Estimated by a model fitted to DFT

* β-Si3N4, complex of interstitial Be and interstitial H: ML-estimated HSE06 binding energy (positive if they attract) (Be_i(+2) + H_i(+1) → Be_i–H_i(+3)) -1.27 eV